Predictions of a model fitted to DFT (not first-principles results):

When Sr8In2Sn (C2/m) is calculated with ML-DFT (r2SCAN), the plasma frequency is 1.5 eV.